ML-r2SCAN predicts that NaGaTe2 (Pna2_1) has an average LTC at 300 K excluding isotope scattering, from r2SCAN Boltzmann transport calculations of 0.88 W/(m·K).
ML-r2SCAN predicts that HoNbO4 (C2/c) (at 300 K) has a lattice thermal conductivity κ$_{pure}$ of isotopically pure material of 4.9 W/(m·K).